Estimates for ideal, clean interfaces

Crystal; Theory; Remark; Ideal work of separation [J m⁻²]
P-3m1 TiSe2(0001) on Fm-3m Li2Te(110); ML-predicted r²SCAN+rVV10; this method failed a lab check: work of separation; 0.3
Im-3m Li(111) on Fm-3m Ag(110); ML-predicted r²SCAN+rVV10; -; 2.05
Fddd Ag2SO4 (001)/F-43m GaAs (110) interface; ML-predicted r²SCAN+rVV10; -; 0.75
P4132 Mo3Al2C (110)/P4/mmm TiAl (101) interface; ML-predicted r²SCAN+rVV10; -; 3.7
P4/nmm WO3 (001)/R-3 CaMgC2O6 (10-14) interface; ML-predicted r²SCAN+rVV10; -; 0.32
Pa-3 CuS2 (100)/I4/mmm Ba4As2O (001) interface; ML-predicted r²SCAN+rVV10; this method failed a lab check: work of separation; 0.94
R-3m PtTe(0001) on P63/mmc Ti2InN(0001); ML-predicted r²SCAN+rVV10; -; 2.59
P-3m1 SrMg2N2 (10-11)/Pnma BaI2 (101) interface; ML-predicted r²SCAN+rVV10; -; 0.28
P63/mmc Zn(0001) on Pm-3m Pd3Sn(111); ML-predicted r²SCAN+rVV10; -; 2.08
Pnma Ir2Si (001)/P213 FeSi (110) interface; ML-predicted r²SCAN+rVV10; this method failed a lab check: work of separation; 4.03
P43212 Y2Ge2O7 (001)/C2/m HgCdO2 (11-1) interface; ML-predicted r²SCAN+rVV10; -; 1.3
B-terminated aluminium diboride-structured ZrB2 (0001) covered by CuAu (101); ML-predicted r²SCAN+rVV10; this method has passed no lab check, and failed one on pairs that react; 3.39